These calculated values have been blurred a little, so none is exact.

With exchange and correlation described by approximate r2SCAN, the solute segregation energy at the strongest trapping site for Co alloyed with Mo (T = 400 K) is -0.85 eV.
Property: solute segregation energy at the strongest trapping site; system: Co alloyed with In (T = 800 K); approximate r2SCAN value: about -1.3 eV.
For B in Ta at 550 K, the solute segregation energy at the strongest trapping site expected from approximate r2SCAN is about -2.97 eV.
With exchange and correlation described by approximate r2SCAN, the solute segregation energy at the strongest trapping site for Au alloyed with Cl (T = 400 K) is about -0.76 eV.
The short answer is that the approximate r2SCAN solute segregation energy at the strongest trapping site for Cu alloyed with Sr (T = 700 K) is -2.24 eV.
[approximate r2SCAN] The solute segregation energy at the strongest trapping site for Mo alloyed with Ba (T = 650 K) is -3.2 eV.
The predicted solute segregation energy at the strongest trapping site for Ti alloyed with Nb (T = 600 K), using approximate r2SCAN, is -0.67 eV.
For the solute segregation energy at the strongest trapping site of W alloyed with Te (T = 650 K), approximate r2SCAN yields about -2.55 eV.
With exchange and correlation described by approximate r2SCAN, the solute segregation energy at the strongest trapping site for Ru alloyed with Y (T = 700 K) is -1.75 eV.
For the solute segregation energy at the strongest trapping site for Ag alloyed with Ba (T = 750 K), the approximate r2SCAN value is -1.75 eV.
Based on approximate r2SCAN, the solute segregation energy at the strongest trapping site for Au alloyed with Ta (T = 700 K) is estimated at about -0.23 eV.
For Ta alloyed with Mg (T = 850 K), we find the approximate r2SCAN solute segregation energy at the strongest trapping site to be -0.56 eV.
For reference, the approximate r2SCAN solute segregation energy at the strongest trapping site for Au alloyed with S (T = 600 K) is -0.90 eV.
The approximate r2SCAN data give the solute segregation energy at the strongest trapping site for Ti alloyed with Ag (T = 750 K) as about 0.2 eV.
For Be in Ir at 900 K, approximate r2SCAN gives the solute segregation energy at the strongest trapping site as about -1.2 eV.
For the solute segregation energy at the strongest trapping site of Rh alloyed with Bi (T = 450 K), approximate r2SCAN yields about -1.33 eV.
Our approximate r2SCAN estimate of the solute segregation energy at the strongest trapping site for Na in Mo at 550 K is -0.95 eV.
